Predictions of a model fitted to DFT for materials that may not exist (not simulated directly).

tetragonal HoRbP2O7 (No. 81)
functional: ML-r2SCAN+rVV10
electron effective mass: 0.52 m_e

InGaAs (In content 56.25%)/InAlP (In content 56.25%) heterojunction on a (110) Al0.25Ga0.75Sb substrate
functional: ML-HSE06 + spin-orbit coupling
remark: this method failed a lab check
hole barrier from the first layer into the second: 0.43 eV

monoclinic Sb (No. 12), dilute Sc dopant
functional: ML-r2SCAN+rVV10
heat of solution from its element: -1.00 eV

In0.0625Al0.9375As0.5P0.5/Ge heterojunction on a (110) GaAs substrate
functional: ML-HSE06 + spin-orbit coupling
remark: this method failed a lab check
electron barrier from the first layer into the second: 0.07 eV

orthorhombic SnIr2 (No. 62)
functional: ML-PBEsol + spin-orbit coupling
resistivity at 300 K: 59 μΩ cm

Re (0001)/fluorite-structured ThO2 (111) interface
functional: ML-r2SCAN+rVV10 with HSE06 band edges
electron barrier: 2.26 eV

orthorhombic Zn2SiS4 (No. 62)
functional: ML-DFT-r2SCAN
electronic permittivity by r2SCAN: 5.06

MgBa2As2 (P42/nmc), (101) surface
functional: ML-r2SCAN+rVV10
ionization potential: 3.00 eV

CoSi2 (111)/SiC2N4 (111)
functional: ML-r2SCAN+rVV10 with HSE06 band edges
remark: this method failed a lab check
electron barrier: 2.86 eV

hexagonal InSb (No. 186), H(i)
functional: an ML model of the study of a defect (r2SCAN+rVV10, against HSE06's band edges)
remark: further charges may be stable
defect's formation energy in mid-gap, under the growth that favours it: 1.80 eV

tetragonal Ga3ZnIr4Y2 (No. 115)
functional: ML-DFT-r2SCAN
shear modulus: 33.2 GPa

tetragonal Hf2SrO2N2 (No. 121)
functional: ML-DFT-r2SCAN
electron effective mass: 0.56 m_e